formula; symmetry; functional; energy of the lowest plasmon mode [eV]
Ca2Sc6NbP7; P2/m; ML-r²SCAN; 17.1
Sr2Ir2As2C; C2/m; ML-r²SCAN; 15.3
Mo6PdIn; Pm-3; ML-r²SCAN; 17.7
EuAg4Ga8; I4/mmm; ML-r²SCAN; 12.6
LiZrNi10Sb2; P4/mmm; ML-r²SCAN; 15.8
Pd5GaP; P4/mmm; ML-r²SCAN; 16.7
Mg2MnZn2Ni2Rh; Cmm2; ML-r²SCAN; 14.0
Sr2IrPt3Mn4; P-4m2; ML-r²SCAN; 11.3